# Output of a DFT surrogate for materials that may not exist

ML-r²SCAN+rVV10 predicts that hexagonal AgWS2 (space group P63/mmc, #194) has a shear modulus of 32.1 GPa. ML-r²SCAN predicts that orthorhombic RhPd3Ge2 (space group Pmc21, #26) has a shear modulus of 45.9 GPa. ML-r²SCAN gives tetragonal La2CoAuN (space group P4/mmm, #123) a shear modulus of 41.0 GPa. ML-GGA-PBEsol gives rhombohedral LaAsSb2 (space group R-3m, #166) a shear modulus of 29.2 GPa. ML-r²SCAN gives MgTa2Co20Ir3 (space group P4/mbm) a shear modulus of 84 GPa. ML-r²SCAN gives monoclinic calcium wolframate (space group C2/m, #12) a shear modulus of 17.9 GPa. ML-r²SCAN predicts that tetragonal SrTiN2 (space group P4/nmm, #129) has a shear modulus of 56 GPa. ML-r²SCAN predicts that Ba3Pd2S (space group Pmmn) has a shear modulus of 14.7 GPa.